Rough figures, taken from calculations and perturbed at random

beta-Ga2O3 [C2/m], Ga vacancy directly beside Sn occupying one Ga site; approximate HSE06 (remark: Sn_Ga–v_Ga(+2) can rearrange into a lower defect; the host may rearrange around Sn_Ga–v_Ga(+2); Sn_Ga–v_Ga can rearrange into a lower defect); +2/0 charge-state transition energy above the VBM: 1.56 eV
wurtzite AlN, Ga_Al-Y_Al complex; approximate HSE06; binding energy (positive if they attract) (Ga_Al(0) + Y_Al(0) → Ga_Al–Y_Al(0)): 0.21 eV
zinc-blende InP, cadmium substituting for indium next to magnesium replacing an indium atom; approximate HSE06 (remark: the host may rearrange around Cd_In–Mg_In(0)); binding energy (positive if they attract) (Cd_In(-1) + Mg_In(-1) + 2 h⁺ → Cd_In–Mg_In(0)): 0.44 eV
monoclinic HfO2 [P21/c], indium at a hafnium site paired with a Li_i interstitial; approximate HSE06 (remark: some electrons of In_Hf–Li_i(-2) may be the host's own); position of the 0/-2 level above the VBM: 5.73 eV
4H-SiC, V_C-V_C complex; approximate HSE06; binding energy of the -1 complex: 1.72 eV
α-quartz SiO2 [P3221], C-on-Si substitution immediately neighbouring Al at a site normally held by Si; approximate HSE06; E_C − ε(0/-1): 5.9 eV
monoclinic ZrO2, complex of a single O vacancy and the La-on-Zr substitution at nearest-neighbour separation; approximate HSE06; ε(0/-1) − E_V: 4.54 eV
bulk 2H-WSe2, nearest-neighbour configuration of the W vacancy and a single O atom replacing Se; approximate HSE06; ε(0/-1) measured down from the conduction band edge: 1.12 eV
BN [F-43m], complex of S at a N site and a V_N vacancy; approximate HSE06 (remark: S_N–v_N(0) can rearrange into a lower defect; S_N–v_N(-2) can rearrange into a lower defect; S_N–v_N(-2) has rearranged away from the named sites; S_N–v_N can rearrange into a lower defect); 0/-2 level, VBM-referenced: 5.19 eV
GaP, Si_i carrying total charge +2, zinc-blende; approximate r2SCAN; long-range migration barrier (in all three dimensions): 1.17 eV
silicon, nearest-neighbor pair of a hydrogen atom at an interstitial site and a hydrogen interstitial; approximate HSE06; energy released by the reaction H_i(-1) + H_i(+1) → H_i–H_i(0): 2.12 eV
Y3Al5O12 [Ia-3d], interstitially diffusing Pd in charge state 0, garnet; approximate r2SCAN; kinetic barrier to long-range diffusion (in all three dimensions): 0.17 eV
CdTe [F-43m], interstitial Ti diffusion, zinc-blende, charge +2, unpaired electrons: 2; approximate r2SCAN; migration barrier (in all three dimensions): 0.67 eV
InGaZnO4 [P2/m], Al on Zn's site next to interstitial H, an ordered alloy; approximate HSE06 (remark: at or just beyond a band edge in HSE06); thermodynamic +2/0 level above the valence band: 3.55 eV
wurtzite GaN, In on Ga's site next to interstitial Ga; approximate HSE06; pair binding energy for a Fermi level at mid-gap: 0.36 eV
hafnon (HfSiO4), 1NN complex of the Si_Hf substitutional defect with N at a site normally held by O; approximate HSE06; fixed-charge binding energy (q = +1): 2.19 eV
corundum (Al2O3), Mg_Al-V_O pair; approximate HSE06; binding energy of the -1 complex: -0.12 eV
rutile GeO2, Al_Ge substitution next to As replacing a Ge atom; approximate HSE06; binding energy of the 0 complex: 0.37 eV
bulk 2H-MoS2, Cl_S-N_S pair; approximate HSE06; binding energy for E_F pinned at the conduction band's bottom: 0.03 eV
SiGe, ordered as zinc blende (the real alloy is random), complex of a P_Ge substitution and an oxygen interstitial; approximate HSE06; neutral complex dissociation energy: 0.35 eV
bixbyite In2O3 [Ia-3], 1NN complex of the H interstitial with Sn at a site normally held by In; approximate HSE06; binding energy of the pair in charge state +2: -0.08 eV
rutile SnO2, Zn on Sn's site next to interstitial H; approximate HSE06; (0/-1) level measured from the valence band maximum: 0.75 eV
MgO [Fm-3m], nearest-neighbour pair of substitutional Ga on the Mg site and Ti occupying one Mg site; approximate HSE06; binding energy (attraction positive) for Ga_Mg(+1) + Ti_Mg(+1) → Ga_Mg–Ti_Mg(+2): -0.35 eV
C-type Y2O3, Ca_Y substitutional defect immediately neighbouring a single F atom replacing O; approximate HSE06; binding energy for all-neutral constituents: 4.44 eV